Properties predicted by machine learning for known or invented materials.

Calculations on a neutral V_K center in ZrCoKS3 (space group P21/m, monoclinic) (under potassium-rich conditions) with ML-r2SCAN+rVV10 yield a formation energy E_f of 2.5 eV.

Calculations on a neutral V_C center in C14H8Br2 (space group P21, monoclinic) (under carbon-rich conditions) with ML-r2SCAN+rVV10 yield a formation energy E_f of 0.1 eV.

Calculations on a neutral V_Li center in Sn3Li4S8 (space group R-3m, rhombohedral) (under lithium-rich conditions) with ML-r2SCAN+rVV10 yield a formation energy E_f of 3.6 eV.

Calculations on a neutral V_Si center in W2CdSi2 (space group I4/mmm, tetragonal) (under silicon-rich conditions) with ML-r2SCAN meta-GGA yield a formation energy E_f of 2.2 eV.

Calculations on a neutral V_C center in AgTi10Zr6C14 (space group I-4, tetragonal) (under carbon-rich conditions) with ML-r2SCAN meta-GGA yield a formation energy E_f of 0.9 eV.

Calculations on a neutral V_Ga center in Au9Ga12Sc10Li2 (space group Im-3m, cubic) (under gallium-rich conditions) with ML-r2SCAN meta-GGA yield a formation energy E_f of 1.5 eV.

Calculations on a neutral Mg vacancy in MgB9N (space group R-3m) (Mg-rich) with ML-r2SCAN meta-GGA yield a formation energy E_f of 3.0 eV.

With ML-r2SCAN meta-GGA, we obtain for a neutral v_Ag center in VAg3Ba2S6 (space group C2/c, monoclinic) (under silver-rich conditions) a formation energy E_f of 0.6 eV.

Calculations on a neutral V_O center in WLa2O6 (space group Ccce, orthorhombic) (under oxygen-rich conditions) with ML-r2SCAN meta-GGA yield a formation energy E_f of 5.4 eV.

Calculations on a neutral V_Mn center in Fe3MnB4 (space group Pm, monoclinic) (under manganese-rich conditions) with ML-r2SCAN meta-GGA yield a formation energy E_f of 1.9 eV.

With ML-r2SCAN meta-GGA, we obtain for a neutral V_O center in InNi2SnO6 (space group R3, rhombohedral) (under oxygen-rich conditions) a formation energy E_f of 2.9 eV.

Calculations on a neutral V_Cl center in PbAgSr2Cl8 (space group P-1, triclinic) (under chlorine-rich conditions) with ML-r2SCAN+rVV10 yield a formation energy E_f of 1.0 eV.

With ML-r2SCAN meta-GGA, we obtain for a neutral N vacancy in GaAlN2 (space group Pna21) (N-rich) a formation energy E_f of 5.2 eV.

Calculations on a neutral V_Si center in NdSiGe (space group Pnma, orthorhombic) (under silicon-rich conditions) with ML-r2SCAN meta-GGA yield a formation energy E_f of 0.3 eV.

With ML-r2SCAN meta-GGA, we obtain for a neutral V_S center in InAg47S24 (space group P2/m, monoclinic) (under sulfur-rich conditions) a formation energy E_f of 1.3 eV.

Calculations on a neutral V_N center in MoTi2N4 (space group C2/m, monoclinic) (under nitrogen-rich conditions) with ML-r2SCAN meta-GGA yield a formation energy E_f of 1.5 eV.